Estimates, from a fitted model

Take the ML-estimated average volume per atom of Cu4TeP2O10 to be 12.4 Å³.

Take the ML-estimated average volume per atom of platinum sodium fluoride (PtNaF5) to be 14.4 Å³.